Estimated by a model fitted to DFT

| Formula | Space group | System | Theory | Remark | Result |
|---|---|---|---|---|---|
| cubic gallium phosphide | - | O_P-Li_i complex | ML-HSE06 hybrid DFT | shallow levels aren't counted | (2+/0) transition level above the valence band 0.82 eV |
| alpha-quartz GeO2 | P3121 | As on Ge's site next to interstitial Cl | surrogate HSE06 hybrid DFT | - | binding energy (Fermi energy at the conduction band edge, positive = bound) 0.38 eV |
| hafnium oxide | Pca21 | N_O-Cu_i complex | ML-estimated HSE06 hybrid DFT | shallow levels aren't counted | (6+/5+) transition level above the valence band 0.61 eV |
| wurtzite aluminum nitride | P63mc | Mg_Al-O_i complex | ML-HSE06 hybrid DFT | - | binding energy (Mg_Al^{-} + O_i^{2-} ⇌ (Mg_Al-O_i)^{3-}, positive = bound) -0.73 eV |
| monoclinic zirconia | P21/c | F_O-Co_i complex | ML-predicted HSE06 hybrid DFT | - | binding energy (F_O^{+} + Co_i^{0} ⇌ (F_O-Co_i)^{+}, positive = bound) 0.1 eV |
| 4H-silicon carbide | - | Mg_Si-S_C complex | ML-HSE06 hybrid DFT | - | binding energy (Fermi energy at mid-gap, positive = bound) 2.67 eV |
| gallium nitride | P63mc | Cd_i migration, wurtzite, doubly positive | ML-estimated r2SCAN meta-GGA | - | migration barrier 0.96 eV |
| sapphire (alumina) | - | Fe_Al-Ge_Al complex | ML-estimated HSE06 hybrid DFT | shallow levels aren't counted | (2+/+) double donor level above the valence band 0.65 eV |
| Al | Fm-3m | Br migration by the vacancy mechanism, fcc, on Al's site, paired with a vacancy of Al | estimated r2SCAN meta-GGA | - | migration barrier 1.16 eV |
| c-silicon | - | H_i-Li_i complex | ML-estimated HSE06 hybrid DFT | shallow levels aren't counted | (2+/0) transition level above the valence band 0.09 eV |
| BeO | P63mc | C migration by the interstitial mechanism, wurtzite, charge +4 | estimated r2SCAN meta-GGA | - | migration barrier 2.6 eV |
| tetragonal rutile tin dioxide | - | W_Sn-Y_Sn complex | estimated HSE06 hybrid DFT | - | binding energy (W_Sn^{2+} + Y_Sn^{-} ⇌ (W_Sn-Y_Sn)^{+}, positive = bound) 1.26 eV |
| zincblende zinc selenide | F-43m | F_i-H_i complex | ML-predicted HSE06 hybrid DFT | - | binding energy (Fermi energy at the conduction band edge, positive = bound) -0.26 eV |
| hexagonal boron nitride | - | substitutional zinc on the boron site complexed with substitutional aluminum on the boron site | estimated HSE06 hybrid DFT | - | binding energy (neutral pair from neutral constituents, positive = bound) 0.33 eV |
| bixbyite indium oxide | Ia-3 | K_In-Y_In complex | surrogate HSE06 hybrid DFT | - | binding energy (K_In^{0} + Y_In^{0} ⇌ (K_In-Y_In)^{0}, positive = bound) 0.18 eV |
| alpha-quartz SiO2 | P3221 | Cd on Si's site next to a vacancy of Si | surrogate HSE06 hybrid DFT | - | binding energy (neutral pair from neutral constituents, positive = bound) 3.35 eV |
| calcium fluoride | Fm-3m | Cr_i-Na_i complex | ML-predicted HSE06 hybrid DFT | - | binding energy (Cr_i^{-} + Na_i^{+} ⇌ (Cr_i-Na_i)^{0}, positive = bound) 0.92 eV |
| cadmium telluride | F-43m | Ru_i migration, zinc-blende, net charge +4 | ML-r2SCAN meta-GGA | - | migration barrier 1.29 eV |
| cuprite cuprous oxide | - | Na_Cu-Y_Cu complex | surrogate HSE06 hybrid DFT | shallow levels aren't counted | (2+/+) double donor level above the valence band 1.27 eV |
| diamond-cubic Ge | Fd-3m | Si on Ge's site next to interstitial N | surrogate HSE06 hybrid DFT | - | binding energy (Si_Ge^{0} + N_i^{-} ⇌ (Si_Ge-N_i)^{-}, positive = bound) 0.54 eV |
| CuAu-I ordered InGaAs2 | P-4m2 | Sr on In's site next to Te on As's site, an ordered alloy | ML-HSE06 hybrid DFT | - | binding energy (neutral pair from neutral constituents, positive = bound) 0.99 eV |
| zinc telluride | F-43m | Ag_Zn-V_Te complex | ML-predicted HSE06 hybrid DFT | shallow levels aren't counted | (+/-) transition level above the valence band 1.22 eV |
| wurtzite zinc oxide | - | Al_Zn-Be_Zn complex | estimated HSE06 hybrid DFT | - | binding energy (Al_Zn^{+} + Be_Zn^{0} ⇌ (Al_Zn-Be_Zn)^{+}, positive = bound) -0.02 eV |
| 2H-tungsten disulfide | P63/mmc | Li_W-Ti_W complex | estimated HSE06 hybrid DFT | shallow levels aren't counted | (2-/3-) triple acceptor level above the valence band 1.22 eV |
| 2H-molybdenum disulfide | - | Ca_Mo-Zr_Mo complex | surrogate HSE06 hybrid DFT | shallow levels aren't counted | (2-/3-) triple acceptor level above the valence band 1.19 eV |
| scandium oxide | Ia-3 | Sn_i migration, bixbyite, doubly positive | estimated HSE06 hybrid DFT | - | migration barrier 1.65 eV |
| cubic diamond (carbon) | - | arsenic on a lattice site neighboring vanadium on a lattice site | surrogate HSE06 hybrid DFT | - | binding energy (neutral pair from neutral constituents, positive = bound) 2.47 eV |
| HfZrO4 | Pc | Na on Zr's site next to O on Zr's site, an ordered alloy | ML-HSE06 hybrid DFT | shallow levels aren't counted | (0/-) acceptor level below the conduction band 4.23 eV |
| β-silicon nitride | - | substitutional beryllium impurity at the silicon site neighboring vanadium in an interstitial position | ML-estimated HSE06 hybrid DFT | - | binding energy (neutral pair from neutral constituents, positive = bound) 7.51 eV |
| A-type lanthanum oxide | - | substitutional silicon impurity at the oxygen site neighboring vanadium in an interstitial position | ML-predicted HSE06 hybrid DFT | shallow levels aren't counted | (8+/7+) transition level above the valence band 1.78 eV |
| indium phosphide | F-43m | He_i migration, zinc-blende, net charge 0 | ML-estimated r2SCAN meta-GGA | - | migration barrier 0.78 eV |
| tin monoxide | P4/nmm | Te_i migration, tetragonal, doubly negative | ML-estimated r2SCAN meta-GGA | - | migration barrier 0.73 eV |